# Properties predicted by machine learning for materials that may not exist

Calculations on a Bi$_2$MnScO$_6$(11$\bar{1}$) slab (P$\bar{1}$) with ML-r²SCAN+rVV10 yield a surface energy γ of 0.98 J/m2.

With ML-r²SCAN+rVV10, we obtain for a Mg$_3$Te$_2$S(100) slab (Cmc2$_1$) a surface energy γ of 0.47 J/m2.

With ML-r²SCAN, we obtain for H and N on each other's sites in Ti4H3N (Pm) (charge: 0) an energy required to interchange two atoms on nearby lattice sites of 0.23 eV.

With ML-r²SCAN+rVV10 with HSE06 band edges, we obtain for LaTaO$_4$ (100)/MgF$_2$ (100), fit 2 a ΔE$_v$ (LaTaO$_4$ relative to MgF$_2$) of 2.94 eV.